# Learned estimates of DFT results (not calculations)

When CaCd2H2C2O8 (space group P21/c) (at 300 K) is calculated with ML-r2SCAN, the frequency at which the normalised accumulated lattice thermal conductivity reaches 50% is 46.2 cm^-1.
We ran ML-r²SCAN+rVV10 on Ba₂GeS₂Se₂ (space group P2₁/m) (evaluated at temperature T = 300 K) and found that its frequency at which the normalised accumulated lattice thermal conductivity reaches 50% is 31.1 cm^-1.
When Y₄Ta₂NbAlTe₂O₁₈ (space group Pca2₁) (evaluated at temperature T = 300 K) is calculated with ML-r2SCAN, the frequency at which the normalised accumulated lattice thermal conductivity reaches 50% is 52.1 cm^-1.
When NaYSe2 (space group R-3m) (at 300 K) is calculated with ML-r²SCAN+rVV10, the frequency at which the normalised accumulated lattice thermal conductivity reaches 50% is 73.1 cm^-1.